* monoclinic TmAg4As2PS3 in C2: ML-r2SCAN mean sound velocity vm 1.88 km s⁻¹
* La3NiCu2Al3 in P-62m: ML-r2SCAN mean sound velocity vm 2.42 km s⁻¹
* orthorhombic Ra3AlF9 in Pnma: ML-r2SCAN mean sound velocity vm 2.01 km s⁻¹
* tetragonal HfZr2Pt in P4/mmm: ML-r2SCAN mean sound velocity vm 2.36 km s⁻¹